Neither calculated nor measured, every value below is a machine-learned model's estimate of what the named method would find. Some random noise has been added.

ML-predicted HSE06 puts the neutral-state binding energy for Zr at an interstitial site as a nearest neighbour of a single As atom replacing Si in 3C-SiC at 0.94 eV.
This section concerns the Y-on-Te substitution and the Ta_Te substitutional defect in adjacent positions in the monolayer MoTe2 lattice, whose pair binding energy (neutral charge states, negative if unbound) in ML-predicted HSE06 is 0.60 eV.
Modelling one O atom in place of a host Se atom immediately neighbouring the H_Se substitutional defect in monolayer MoSe2 (remark: all defects neutral) with ML-predicted HSE06, one finds that the defect-pair binding energy is 0.26 eV.
The ML-predicted HSE06 prediction for the binding energy of a single vanadium atom replacing B in the first coordination shell of the Sc-on-B substitution in bulk hexagonal BN (remark: all defects neutral) is 1.31 eV.
According to ML-predicted HSE06, the pairwise binding energy for a pair of adjacent defects in Ga2O3 comprising one N atom in place of a host O atom and the Sb_Ga substitutional defect (remark: all defects neutral) equals about 3.1 eV.
With the ML-predicted HSE06 functional, the neutral-pair binding energy (positive when the pair is more stable than its separate neutral parts) for a defect pair in bixbyite Y2O3 with the Co interstitial next to a single Be atom replacing Y works out to about 5.89 eV.
